These calculated values have been blurred a little, so none is exact

| crystal | space group | case | theory | remark | result |
|---|---|---|---|---|---|
| monoclinic ZrO2 | - | yttrium-lanthanum pair (Y_Zr–La_Zr) | approximate DFT-HSE06 | the host may rearrange around La_Zr–Y_Zr(+2); the host may rearrange around La_Zr–Y_Zr(+1) | ε(+2/+1) − Ev 0.66 eV |
| rhombohedral LaAlO3 | R-3c, No. 167 | vacancy-nitrogen pair (V_Al–N_O) | approximate DFT-HSE06 | the host may rearrange around N_O–v_Al(+4); the host may rearrange around v_Al(+1) | binding energy Eb for N_O^+3 + V_Al^+1 → (N_O–V_Al)^+4 (positive = bound) 6.67 eV |
| ZnTe | - | interstitial silicon diffusion, +2 charge state | approximate DFT-r2SCAN | - | Em (3D) 1.28 eV |
| zinc-blende InP | F-43m | Se on P's site next to Sn on In's site | approximate DFT-HSE06 | - | binding energy Eb for Se_P^+1 + Sn_In^+1 + e⁻ → (Se_P–Sn_In)^+1 (positive = bound) -0.3 eV |
| bulk 2H-WSe2 | - | interstitial bromine diffusion, -1 charge state | approximate DFT-r2SCAN | r2SCAN's barrier changed by -0.36 eV from the smaller supercell to the larger, so it may not be converged in the cell's size | ΔEm for migration in the (0 0 1) plane 1.65 eV |
| beta-Si3N4 | - | phosphorus-carbon pair (P_Si–C_N) | approximate DFT-HSE06 | - | binding energy Eb for C_N^-1 + P_Si^-1 → (C_N–P_Si)^-2 (positive = bound) 0.01 eV |
| bixbyite Y2O3 | - | interstitial molybdenum diffusion, +2 charge state, unpaired electrons: 2 | approximate DFT-HSE06 | If the spin changes on the way, to 4 unpaired electrons, the barrier in r2SCAN could be as low as 2.21 eV; If the spin changes on the way, to 4 unpaired electrons, the barrier in HSE06 could be as low as 2.28 eV | Em (3D) 2.69 eV |
| 2H-MoS2 | - | vacancy-nitrogen pair (V_Mo–N_S) | approximate DFT-HSE06 | N_S–v_Mo(-1) can rearrange into a lower defect; the host may rearrange around N_S–v_Mo(-2); N_S–v_Mo can rearrange into a lower defect | ε(-1/-2) − Ev 0.9 eV |
| alpha-Al2O3 | - | vacancy-chlorine pair (V_O–Cl_O) | approximate DFT-HSE06 | the host may rearrange around Cl_O–v_O(-2); a lower state of Cl_O–v_O(-2) may be missing; the host may rearrange around Cl_O(-1) | binding energy Eb for Fermi level at the conduction band minimum (positive = bound) 2.06 eV |
| wurtzite GaN | P63mc | Mn on Ga's site next to interstitial Be | approximate DFT-HSE06 | - | binding energy Eb for neutral pair from neutral constituents (positive = bound) 3.11 eV |
| Al | Fm-3m | Pd migration by the vacancy mechanism, fcc, on Al's site, paired with a vacancy of Al | approximate DFT-r2SCAN | - | Em (3D) 1.16 eV |
| wurtzite BeO | - | interstitial chromium diffusion, neutral, unpaired electrons: 4 | approximate DFT-HSE06 | - | Em (3D) 1.52 eV |
| Si | - | sulfur-sulfur pair (S_Si–S_Si) | approximate DFT-HSE06 | - | ε(+1/0) − Ev 0.85 eV |
| bixbyite In2O3 | Ia-3, No. 206 | tungsten-on-indium substitution (W_In) | approximate DFT-HSE06 | at or just beyond a band edge in HSE06 | ε(+3/+2) − Ev 2.53 eV |
| GaSb | - | hydrogen-vacancy pair (H_i–V_Ga) | approximate DFT-HSE06 | - | ε(-1/-2) − Ev 0.6 eV |
| hexagonal La2O3 | P-3m1, No. 164 | hafnium-aluminum pair (Hf_La–Al_La) | approximate DFT-HSE06 | the host may rearrange around Al_La–Hf_La(+2) | ε(+2/+1) − Ev 1.01 eV |
| HfO2 | Pca21 | N on O's site next to Ti on Hf's site | approximate DFT-HSE06 | - | Ec − ε(+3/+1) 4.21 eV |
| C | Fd-3m, No. 227 | oxygen-vacancy complex (V_C–O_C) | approximate DFT-HSE06 | - | binding energy Eb for O_C^+1 + V_C^+1 → (O_C–V_C)^+2 (positive = bound) 4.57 eV |
| beta-Ga2O3 | C2/m, No. 12 | zirconium-carbon pair (Zr_Ga–C_O) | approximate DFT-HSE06 | - | binding energy Eb for C_O^-2 + Zr_Ga^+1 → (C_O–Zr_Ga)^-1 (positive = bound) 0.38 eV |
| AlN | P63mc | La migration by the interstitial mechanism, wurtzite, charge +3 | approximate DFT-r2SCAN | In r2SCAN a form with the displaced host atom further from the guest, or the host further rearranged, lies up to 1.0 eV below the lowest compact form | ΔEm for migration in the (0 0 1) plane 1.53 eV |
| zinc-blende GaAs | F-43m | In on Ga's site next to a vacancy of Ga | approximate DFT-HSE06 | In_Ga–v_Ga can rearrange into a lower defect; v_Ga can rearrange into a lower defect | binding energy Eb for In_Ga^0 + V_Ga^-3 → (In_Ga–V_Ga)^-3 (positive = bound) 0.57 eV |
| 4H-SiC | P63mc | N on C's site next to N on C's site | approximate DFT-HSE06 | - | binding energy Eb for N_C^+1 + N_C^+1 + 2 e⁻ → (N_C–N_C)^0 (positive = bound) 0.37 eV |
| rutile GeO2 | P42/mnm | Al on Ge's site next to Al on Ge's site | approximate DFT-HSE06 | - | binding energy Eb for Al_Ge^0 + Al_Ge^0 → (Al_Ge–Al_Ge)^0 (positive = bound) 0.17 eV |
| zincblende BN | - | interstitial gold diffusion, +1 charge state | approximate DFT-HSE06 | - | Em (3D) 3.5 eV |